# Output of a DFT surrogate (not first-principles results)

Calculations on NaGa(CN2)2 (space group Pbcn) with ML-r2SCAN with spin–orbit coupling yield a linear spin-splitting coefficient of the conduction band of 0.0000 eV Å.
Calculations on Al4Mn (space group Im-3m, no. 229) with ML-r2SCAN yield an ε2 at 3 eV excluding the intraband (Drude) term of 22.5.
Calculations on Al6BNi3Ru3Y18 (space group P6_3mc, no. 186) with ML-r2SCAN yield a reflectance at 633 nm of 52.9 %.
Calculations on Hf8S8Se7Te (space group P-1, no. 2) with ML-r2SCAN shifted to the HSE06 gap yield a double refraction for 589 nm light of 0.78.